Compound, Symmetry, Case, Functional, Remark, Result
B2Cu2S3Se, C2, "O dopant on a S site (O_{S}), in the growth that favours it most", ML-r2SCAN with HSE06 band edges, further charges may be stable, defect formation energy E^f for a mid-gap Fermi level 1.7 eV
potassium metasilicate, Pnma, "neutral O vacancy defect (v_{O}), O-rich", ML-r²SCAN, -, formation energy E_f 5.9 eV
1L-HfS2/TaC (100) interface, -, -, ML-r2SCAN+rVV10, -, unrelaxed interfacial cleavage energy 1.0 J/m^2
C21H15NO8, P1, "neutral N vacancy defect (v_{N}), N-rich", ML-r²SCAN, -, formation energy E_f 1.9 eV
BiCs5F2O4(001) surface, Amm2, -, ML-r2SCAN+rVV10, -, surface energy σ 0.3 J/m^2
CaSiO3, C2/m, -, ML-r²SCAN, -, static k value 9
Zr-doped Ni at 750 K, -, -, ML-r²SCAN, -, Gibbs free energy of grain boundary segregation -1.1 eV
Sc(C4O4)(OH)·3H2O, P-1, -, ML-r2SCAN+rVV10, -, estimated band-gap energy 3.4 eV